Machine-learning estimates, not calculations

surrogate r2SCAN gives H on the C site paired with a C vacancy in TaC (rock-salt) a migration energy of 2.29 eV.
ML-estimated r2SCAN predicts that mobile interstitial As in charge state +1 in WS2 [P63/mmc] (bulk 2H) has an energy barrier for diffusion (excluding formation) of 0.95 eV.
estimated r2SCAN gives Zr interstitial [+2] in zinc-blende InP a diffusion barrier of 1.48 eV.
ML-r2SCAN predicts that Ti migration by the interstitial mechanism in HfO2 [P21/c] (monoclinic, charge +1) has a migration energy of 2.88 eV.
surrogate r2SCAN gives W hopping via vacancies in ZnSe [F-43m] (zinc-blende, on Zn's site, paired with a vacancy of Zn, charge +2) a hopping barrier for long-range diffusion of 1.91 eV.
surrogate HSE06 gives diffusing Fe interstitials in charge state +1 in hafnon, HfSiO4 a kinetic barrier to long-range diffusion of 0.54 eV.
ML-HSE06 predicts that the +2 state of interstitially diffusing Ca in CdTe (zinc-blende) has a migration barrier of 0.93 eV.
estimated r2SCAN predicts that substitutional Nb on the Ge sublattice diffusing with a Ge vacancy carrying total charge -3 in rutile GeO2 has a kinetic barrier to long-range diffusion of 3.18 eV.
ML-r2SCAN gives B_Ti with a neighbouring V_Ti in TiSi2 [Fddd] (C54) a migration energy of 3.18 eV.
ML-estimated HSE06 gives interstitial W diffusion in BeO [P63mc] (wurtzite, charge +2) a long-range migration barrier of 1.84 eV.
ML-r2SCAN predicts that Fe_i in the +3 charge state in wurtzite ZnO has an energy barrier for diffusion (excluding formation) of 0.85 eV.
ML-estimated HSE06 gives Na(i) in the +1 charge state in GaP [F-43m] (zinc-blende) a migration barrier of 1 eV.
ML-r2SCAN gives the Au_N–V_N complex in TaN (WC-type) a hopping barrier for long-range diffusion of 4.94 eV.
ML-r2SCAN predicts that W(i) carrying total charge +6 in bixbyite Sc2O3 has a kinetic barrier to long-range diffusion of 2.4 eV.
ML-predicted r2SCAN predicts that the Mo_B–V_B complex in charge state +1 in BAs [F-43m] (zinc-blende) has a migration barrier of 3.79 eV.
ML-estimated r2SCAN gives vacancy-mediated As_Al (V_Al partner) in charge state -1 in Al2O3 (θ-phase) an energy barrier for diffusion (excluding formation) of 3.25 eV.
ML-estimated HSE06 gives the +2 state of interstitial Pd atoms in LaAlO3 [R-3c] (rhombohedral) a migration barrier of 2.3 eV.
surrogate r2SCAN gives the Na_B–V_B complex, q = -5 in cubic BN an activation energy for migration of 3.27 eV.
estimated r2SCAN predicts that diffusing As interstitials with charge +5 in ZrO2 (tetragonal) has a hopping barrier for long-range diffusion of 2.82 eV.
ML-estimated r2SCAN gives interstitial carbon diffusion in AlN [P63mc] (wurtzite, charge +4) a diffusion barrier of 1.9 eV.
estimated HSE06 predicts that interstitial cobalt diffusion in InGaAs2 [P-4m2] (ordered zinc-blende, charge +3) has a diffusion barrier of 0.87 eV.
ML-predicted HSE06 gives P(i)(-1) in SiC [F-43m] (3C) a hopping barrier for long-range diffusion of 1.6 eV.
surrogate r2SCAN predicts that Ag-site Zn with an adjacent Ag vacancy in fcc Ag has an energy barrier for diffusion (excluding formation) of 0.59 eV.
surrogate HSE06 predicts that diffusing Lu interstitials [+1] in ZnTe (zinc-blende) has a migration barrier of 1.33 eV.
estimated HSE06 predicts that the N interstitial carrying total charge +5 in Ga2O3 [C2/m] (β-phase) has a migration barrier of 1.89 eV.
surrogate r2SCAN gives Al migration by the interstitial mechanism in CaF2 [Fm-3m] (fluorite-type, charge -1) a rate-limiting migration barrier of 0.9 eV.
ML-estimated HSE06 predicts that the -2 state of As(C) diffusing via V(C) in diamond has a migration energy of 7.81 eV.
estimated r2SCAN gives interstitial Al atoms [+1] in TiO2 [I41/amd] (anatase) a migration barrier of 1.4 eV.
ML-HSE06 gives migration of interstitial arsenic in Y3Al5O12 [Ia-3d] (garnet, charge +5) a migration enthalpy of 1.69 eV.
ML-estimated r2SCAN gives Ta_C–V_C pair in TiC (rock-salt) a kinetic barrier to long-range diffusion of 5 eV.
ML-estimated r2SCAN gives S_Ru + V_Ru complex in Ru [P63/mmc] (hcp) a migration enthalpy of 1.79 eV.
surrogate r2SCAN predicts that Mn_Si bound to a nearest-neighbour Si vacancy in orthorhombic NiSi has a migration barrier of 1.75 eV.